Estimates for ideal, clean interfaces

Within surrogate r2SCAN+rVV10, a film of palladium silicide (10-10) (P-62m) on copper monotelluride (001) (Pmmn) is found to have a work of separation W_sep of 0.94 J m⁻².

Within surrogate r2SCAN+rVV10, R-3m CuRhO2(01-12) on Fm-3m RbCl(100) is found to have a work of separation W_sep of 0.61 J m⁻².

Within surrogate r2SCAN+rVV10, a film of V₂GaC (0001) (P6₃/mmc) on calcium pyrovanadate (001) (P-1) (remark: this method failed a lab check: work of separation) is found to have a work of separation W_sep of 2.55 J m⁻².

a film of Ta₅N₆ (0001) (P6₃/mcm) on TbMg (111) (Pm-3m) was studied in surrogate r2SCAN+rVV10, where its work of separation W_sep equals 3.52 J m⁻².

Im-3m Ta(110) on Cmcm YGe(001) was studied in surrogate r2SCAN+rVV10, where its work of separation W_sep equals 2.89 J m⁻².

a film of diiron boride (211) (I4/mcm) on VRh₃ (100) (Pm-3m) was studied in surrogate r2SCAN+rVV10, where its work of separation W_sep equals 5.13 J m⁻².

Within surrogate r2SCAN+rVV10, a film of Ba₂Nb₅O₉ (001) (P4/mmm) on gadolinium antimonide (100) (Fm-3m) is found to have a work of separation W_sep of 1.51 J m⁻².

Within surrogate r2SCAN+rVV10, I4/mcm Ta2Si(211) on P-6m2 LiPd(0001) is found to have a work of separation W_sep of 3.72 J m⁻².

a film of tantalum oxynitride (111) (P2₁/c) on barium oxide (100) (Fm-3m) was studied in surrogate r2SCAN+rVV10, where its work of separation W_sep equals 0.65 J m⁻².

Within surrogate r2SCAN+rVV10, a film of trititanium aluminide (10-10) (P6₃/mmc) on IrGe (001) (Pnma) is found to have a work of separation W_sep of 4.03 J m⁻².

Within surrogate r2SCAN+rVV10, a film of Ti₂AlC (0001) (P6₃/mmc) on lanthanum antimonide (100) (Fm-3m) is found to have a work of separation W_sep of 2.32 J m⁻².

a film of tungsten (110) (Pm-3n) on trinickel silicide (100) (Pm-3m) was studied in surrogate r2SCAN+rVV10, where its work of separation W_sep equals 5.27 J m⁻².

a film of holmium (0001) (P6₃/mmc) on gallium oxide (0001) (R-3c) was studied in surrogate r2SCAN+rVV10 (remark: this method failed a lab check: work of separation), where its work of separation W_sep equals 3.02 J m⁻².

a film of hafnium nitride (100) (Fm-3m) on yttrium oxyfluoride (0001) (R-3m) was studied in surrogate r2SCAN+rVV10 (remark: this method failed a lab check: work of separation), where its work of separation W_sep equals 1.15 J m⁻².

Within surrogate r2SCAN+rVV10, a film of ThIr₅ (0001) (P6/mmm) on LiPd (0001) (P-6m2) is found to have a work of separation W_sep of 3.6 J m⁻².

a film of barium indate (100) (Ima2) on silver indium sulfide (101) (I-42d) was studied in surrogate r2SCAN+rVV10, where its work of separation W_sep equals 1.99 J m⁻².